ML-r²SCAN predicts that actinium oxybromide (P4/nmm) (at a temperature of 300 K) has a 100 × τ_4ph⁻¹/τ_total⁻¹ for heat-carrying modes of 10.4. ML-r²SCAN gives Be4Si3GeN8 (Pbca) (at a temperature of 300 K) a 100 × τ_4ph⁻¹/τ_total⁻¹ for heat-carrying modes of 1.49.